Machine-learning estimates, not calculations

crystal	functional	remark	interfacial work of separation [J m⁻²]
Pbam Ru5Si3(010) on P4/mbm Nb3B2(100)	surrogate r2SCAN+rVV10	-	4.72
CuAu (110) grown on Te₂O₅ (001)	surrogate r2SCAN+rVV10	this method failed a lab check: work of separation	0.91
Ba₂ZnN₂ (001) grown on KYS₂ (101̄4)	surrogate r2SCAN+rVV10	-	1.19
Pnnm PtGe2(010) on P63/mmc Ti(0001)	surrogate r2SCAN+rVV10	-	3.51
monoclinic MoO₂ (101̄) grown on Nb (110)	surrogate r2SCAN+rVV10	-	3.49
NbIr₃ (100) grown on RbCl (110)	surrogate r2SCAN+rVV10	this method failed a lab check: work of separation	0.61
Rb₂S₃ (010) grown on La₃TaO₇ (100)	surrogate r2SCAN+rVV10	-	1.12
Nb₂B₃ (010) grown on ZnSiN₂ (010)	surrogate r2SCAN+rVV10	this method failed a lab check: work of separation	2.79
Os (101̄0) grown on CoAsS (010)	surrogate r2SCAN+rVV10	this method failed a lab check: work of separation	2.63
Pm-3m YbPd(110) on R-3c Al2O3(01-12)	surrogate r2SCAN+rVV10	this method failed a lab check: work of separation	1.57
Pm-3n V3Sn(110) on F-43m AlAs(110)	surrogate r2SCAN+rVV10	this method failed a lab check: work of separation	3.17
ZrTe₅ (010) grown on Na₂Se (111)	surrogate r2SCAN+rVV10	this method failed a lab check: work of separation	0.23
Pnma GeSe(100) on P63mc InN(10-10)	surrogate r2SCAN+rVV10	-	1.27
Pt₂Si (100) grown on ZnRh₂O₄ (100)	surrogate r2SCAN+rVV10	this method failed a lab check: work of separation	2.15
La₄O₄Se₃ (100) grown on RbTmS₂ (0001)	surrogate r2SCAN+rVV10	-	0.59
Fe₃Si (110) grown on YbSi₂ (101̄1)	surrogate r2SCAN+rVV10	-	2.67
PaIr₃ (100) grown on Hf (101̄0)	surrogate r2SCAN+rVV10	-	5.69
P63/mmc ZrNi3(10-10) on Cmc21 Ge2ON2(100)	surrogate r2SCAN+rVV10	this method failed a lab check: work of separation	3.25
LiF (100) grown on TlSbTe₂ (112̄0)	surrogate r2SCAN+rVV10	-	0.24
Ti₃InN (111) grown on Ti₃O (0001)	surrogate r2SCAN+rVV10	-	4.88
P21/m Ir4Si5(001) on Im-3m Cs(100)	surrogate r2SCAN+rVV10	-	1.31
BaMg₂Bi₂ (101̄1) grown on ZnCl₂ (100)	surrogate r2SCAN+rVV10	-	0.81
I4/mmm VNi3(001) on P6/mmm AlB2(10-12)	surrogate r2SCAN+rVV10	-	4.25
VRh₃ (111) grown on Sc₃InN (111)	surrogate r2SCAN+rVV10	-	4.29
Gd₂BiO₂ (001) grown on ZnAl₂O₄ (100)	surrogate r2SCAN+rVV10	this method failed a lab check: work of separation	2.89
Pm-3m TlCl(100) on Pnma YScO3(100)	surrogate r2SCAN+rVV10	-	0.35
PdCoO₂ (011̄2) grown on LiPd (101̄1)	surrogate r2SCAN+rVV10	-	2.35
LaZn (110) grown on PtSi (101)	surrogate r2SCAN+rVV10	-	2.87
Sb(0001) on MgF2(100) (rutile structure)	surrogate r2SCAN+rVV10	this method failed a lab check: a work of adhesion's change between two substrates	0.21
Sb₂Te (0001) grown on monoclinic MoO₂ (101̄)	surrogate r2SCAN+rVV10	-	0.34
Pm-3n Nb3Sn(111) on Fm-3m Ir(110)	surrogate r2SCAN+rVV10	-	6.18
C2/c CaGa4O7(100) on C2/m Ga2O3(100)	surrogate r2SCAN+rVV10	-	1.41